rhombohedral Sc4RuCu2Ga in R-3m / ML-r2SCAN+rVV10 / volume: 17.1 A^3/atom
orthorhombic K2SnAu4S4 in Ibam / ML-r2SCAN meta-GGA / total IR intensity: 1395 km/mol
Sr9Sn14Ge6Pt13 in P6mm / ML-r2SCAN meta-GGA / imaginary part of the dielectric constant due to interband transitions at 1.25 eV: 20.9
orthorhombic Ti4In4Bi11Te2 in Cmmm / ML-r2SCAN+rVV10 / electronic DOS at the Fermi energy: 0.433 per eV per atom
monoclinic K2In2Se3 in C2/m / ML-r2SCAN+rVV10 / phonon free energy at 1000 K: -492 meV per atom
trigonal ZnCa(CO3)2 in P321 / ML-r2SCAN meta-GGA / phonon free energy at 200 K: 93.6 meV per atom
InxGa1−xP (x = 0.5)–In0.1875Al0.6875Ga0.125As heterointerface, strained to GaAs (001) / ML-HSE06 + spin-orbit coupling / predicted bandgap of In0.5Ga0.5P: 1.95 eV
tetragonal Sr3ZrBiRuO9 in I4mm / ML-r2SCAN+U / magnetization: 0.003 T
Ba12La3Mg5Zr2 in Cmmm / ML-r2SCAN meta-GGA / R(650 nm): 57.8 %
monoclinic MgZn2(VO4)2 in P2_1/c / ML-r2SCAN meta-GGA / phonon contribution to the static permittivity: 6.3
amorphous Co48H43Se9 at 2.170 g/cm³ / ML-r2SCAN with HSE06's shift (remark: a learned potential made the glass; this method failed a lab check) / index of refraction at 633 nm: 2.465
cubic Eu2HgTl in Fm-3m / ML-r2SCAN+rVV10 / volume: 29.2 A^3/atom